Surrogate-model predictions

ML-HSE06 predicts that a vanadium atom occupying a C lattice site neighboring a native C interstitial in 4H-SiC (remark: shallow levels aren't counted) has a transition level ε(-1/0) measured down from the CBM of 0.95 eV. surrogate HSE06 predicts that Ge(Zr)-Mg(Hf) in ordered Hf0.5Zr0.5O2 (space group Pc) (ordered mixed crystal) (remark: shallow levels aren't counted) has a transition level ε(0/+1) measured down from the CBM of 4.73 eV. surrogate HSE06 gives C(As)-Ga(As) in GaAs (remark: shallow levels aren't counted) a transition level ε(-3/-2) measured down from the CBM of 0.28 eV. estimated HSE06 predicts that Cu(In)-N(O) in bixbyite In2O3 (space group Ia-3) (remark: shallow levels aren't counted) has a transition level ε(+1/+2) measured down from the CBM of 1.25 eV. ML-estimated HSE06 predicts that As(O)-Li(Ga) in beta-Ga2O3 (remark: shallow levels aren't counted) has a transition level ε(+4/+5) measured down from the CBM of 2.88 eV. ML-HSE06 predicts that As(O)-F(i) in monoclinic HfO2 (space group P2_1/c) (remark: shallow levels aren't counted) has a transition level ε(+2/+4) measured down from the CBM of 3.8 eV. ML-estimated HSE06 predicts that Mg(W)-Si(S) in 2H-WS2 (space group P6_3/mmc) (remark: shallow levels aren't counted) has a transition level ε(0/+1) measured down from the CBM of 1.29 eV. ML-predicted HSE06 gives Cd(Ga)-Ni(i) in CuAu-I ordered In0.5Ga0.5As (space group P-4m2) (ordered mixed crystal) (remark: shallow levels aren't counted) a transition level ε(0/+1) measured down from the CBM of 0.27 eV.